Calculated results with some random noise added

## polar orthorhombic HfO2, Ta_Hf-H_i pair
approximate HSE06 results
remark: some electrons of Ta_Hf–H_i(-6) may be the host's own; Ta_Hf–H_i(-6) may not be converged; some electrons of Ta_Hf(-5) may be the host's own; Ta_Hf(-5) may not be converged
binding energy associated with Ta_Hf(-5) + H_i(-1) → Ta_Hf–H_i(-6): -0.23 eV

## Al2O3 [R-3c], interstitially diffusing N, q = +3, corundum
approximate r2SCAN results
remark: r2SCAN's barrier changed by +0.36 eV from the smaller supercell to the larger, so it may not be converged in the cell's size
long-range migration barrier (in all three dimensions): 3.1 eV